A fitted model's guesses for possibly hypothetical materials:

| Formula | Symmetry | Method | Result |
|---|---|---|---|
| Cu3TeSe4 | No. 121 | ML-r²SCAN | average linear thermal expansivity at T = 300 K 11.2 10⁻⁶/K |
| Ag2HgGeSe4 | No. 82 | ML-r2SCAN, quasi-harmonic to first order | direction-averaged linear expansion coefficient α_L(300 K) computed with the r2SCAN functional 6.0 10⁻⁶/K |
| Sc5Hf3N8 | No. 166 | ML-r2SCAN, quasi-harmonic to first order | direction-averaged linear expansion coefficient α_L(300 K) computed with the r2SCAN functional 6.7 10⁻⁶/K |
| CoCuTe4 | Fm-3m | ML-r2SCAN+rVV10 | average linear thermal expansivity at T = 300 K 13.4 10⁻⁶/K |
| HgZnS2 | No. 115 | ML-r2SCAN+rVV10, quasi-harmonic to first order | direction-averaged linear expansion coefficient α_L(300 K) computed with the r2SCAN functional 5.4 10⁻⁶/K |
| ScPtAl | No. 62 | ML-r²SCAN | average linear thermal expansivity at T = 300 K 9.7 10⁻⁶/K |
| Ti2ZnGa2Pd4 | P-3 | ML-r²SCAN | average linear thermal expansivity at T = 300 K 12.5 10⁻⁶/K |
| Ge2Bi2B4Mo2O19 | No. 4 | ML-r2SCAN+U | average linear thermal expansivity at T = 300 K 7.6 10⁻⁶/K |